Estimates for ideal, clean interfaces

LiCl(100) [Fm-3m]/BaAgSb(10-10) [P6<sub>3</sub>/mmc] interface
functional: ML-estimated r2SCAN+rVV10
separation work: 0.4 J/m^2

ZrN(100) [Fm-3m]/Li(100) [Im-3m] interface
functional: ML-estimated r2SCAN+rVV10
separation work: 1.5 J/m^2

AlInP<sub>2</sub>(112) [P-4m2] [zincblende (110)]/Sr<sub>2</sub>Ta<sub>2</sub>O<sub>7</sub>(010) [Cmcm] interface
functional: ML-estimated r2SCAN+rVV10
separation work: 1.1 J/m^2

Ag(100) [Fm-3m]/PtGe<sub>2</sub>(010) [Pnnm] interface
functional: ML-estimated r2SCAN+rVV10
separation work: 1.9 J/m^2

Ti<sub>3</sub>AlC(100) [Pm-3m]/Tb(10-10) [P6<sub>3</sub>/mmc] interface
functional: ML-estimated r2SCAN+rVV10
separation work: 2.6 J/m^2

PtAl(110) [P2<sub>1</sub>3]/CuInSe<sub>2</sub>(110) [I-42d] interface
functional: ML-estimated r2SCAN+rVV10
remark: this method failed a lab check: work of separation
separation work: 1.4 J/m^2

NbO(100) [Pm-3m]/MoB<sub>2</sub>(10-14) [R-3m] interface
functional: ML-estimated r2SCAN+rVV10
separation work: 4 J/m^2

Ca(100) [Fm-3m]/ZrTe(10-10) [P-6m2] interface
functional: ML-estimated r2SCAN+rVV10
separation work: 1.5 J/m^2

ScSb(100) [Fm-3m]/Ni<sub>3</sub>Si(111) [Pm-3m] interface
functional: ML-estimated r2SCAN+rVV10
separation work: 2.3 J/m^2

NiAl(110) [Pm-3m]/Sr<sub>3</sub>Ti<sub>2</sub>O<sub>7</sub>(001) [I4/mmm] interface
functional: ML-estimated r2SCAN+rVV10
remark: this method failed a lab check: work of separation
separation work: 1 J/m^2

Ag(100) [Fm-3m]/TiAl<sub>3</sub>(001) [I4/mmm] interface
functional: ML-estimated r2SCAN+rVV10
separation work: 2.6 J/m^2

Fm-3m YN(100) on Pnnm RuSb2(101)
functional: ML-estimated r2SCAN+rVV10
separation work: 1.3 J/m^2

Mo<sub>3</sub>Si(110) [Pm-3n]/SrF<sub>2</sub>(110) [Fm-3m] interface
functional: ML-estimated r2SCAN+rVV10
remark: this method failed a lab check: work of separation
separation work: 1.4 J/m^2

R-3m PtTe(0001) on P-3m1 CaZn2P2(0001)
functional: ML-estimated r2SCAN+rVV10
remark: this method failed a lab check: work of separation
separation work: 0.9 J/m^2

P6/mmm HfB2(0001) on F-43m ZnSe(111)B
functional: ML-estimated r2SCAN+rVV10
remark: this method failed a lab check: work of separation
separation work: 2.9 J/m^2

Immm CsS(010) on Fd-3m Si(111)
functional: ML-estimated r2SCAN+rVV10
separation work: 0.9 J/m^2

P63/mmc V2AlC(0001) on I-42d SiO2(110)
functional: ML-estimated r2SCAN+rVV10
remark: this method failed a lab check: work of separation
separation work: 2.7 J/m^2

YB<sub>4</sub>(100) [P4/mbm]/Ba<sub>2</sub>PCl(0001) [R-3m] interface
functional: ML-estimated r2SCAN+rVV10
remark: this method failed a lab check: work of separation
separation work: 0.6 J/m^2

Tc(0001) [P6<sub>3</sub>/mmc]/ScNbO<sub>4</sub>(110) [P2/c] interface
functional: ML-estimated r2SCAN+rVV10
remark: this method failed a lab check: work of separation
separation work: 1.5 J/m^2

PrB<sub>6</sub>(111) [Pm-3m]/K<sub>3</sub>P(10-10) [P6<sub>3</sub>/mmc] interface
functional: ML-estimated r2SCAN+rVV10
remark: this method failed a lab check: work of separation
separation work: 0.7 J/m^2

PtIn<sub>2</sub>(110) [Fm-3m]/W(110) [Im-3m] interface
functional: ML-estimated r2SCAN+rVV10
separation work: 3.7 J/m^2

AgScSe<sub>2</sub>(10-10) [P-3m1]/NaErS<sub>2</sub>(0001) [R-3m] interface
functional: ML-estimated r2SCAN+rVV10
separation work: 0.5 J/m^2

Pm-3n Nb3Au(100) on P42/nmc ZrO2(001)
functional: ML-estimated r2SCAN+rVV10
remark: this method failed a lab check: work of separation
separation work: 2.4 J/m^2

FeCo(110) [Pm-3m]/CuGaS<sub>2</sub>(101) [I-42d] interface
functional: ML-estimated r2SCAN+rVV10
remark: this method failed a lab check: work of separation
separation work: 2 J/m^2